crystal	symmetry	theory	log moment slope with log volume
LaYRu₂Zn	Imm2	ML-r2SCAN	4.85